Machine-learning estimates (not simulated directly)

Within ML-HSE06, a-Y-Si-O-N (cation ratio Y:Si = 51:49, N/(N+O) = 0.23) (remark: a learned potential made the glass) is found to have a predicted energy gap including band tails of 4.50 eV. amorphous Ge66Al6Se28 was studied in ML-HSE06 (remark: a learned potential made the glass), where its predicted Eg (without band tails) equals 1.66 eV.